Estimates, from a fitted model

Columns: ML-estimated energy gap [eV]; ML-estimated average volume per atom [Å³]; ML-estimated highest optical phonon frequency [cm^-1]; ML-estimated heat of formation [eV per atom]
Cl3 F3 Rb2 Te1: 3.2, 25.2, 450, -1.96
BaTiTeO6: 3.3, 14.86, 760, -2.48
C2 Gd4 N4 O5 Zn1: 4.1, 13.33, 1600, -2.21
As2 K2 S6 Sr1: 2.4, 27.2, 420, -1.01
Zn<sub>0.99</sub>Ga<sub>0.01</sub>Ge<sub>0.01</sub>Se<sub>0.99</sub>: 2.6, 22.7, 220, -0.84
Cl<sub>0.8</sub>H<sub>0.2</sub>Br: 2.5, 28.7, 1300, -0.06
manganese iron neodymium oxide MnFe<sub>1.6</sub>Nd<sub>0.4</sub>O<sub>4</sub> (Fd-3m, #227): 1.5, 11.40, 660, -2.13
Ga<sub>2</sub>Se<sub>0.23</sub>Te<sub>2.77</sub>: 1.1, 30.6, 260, -0.55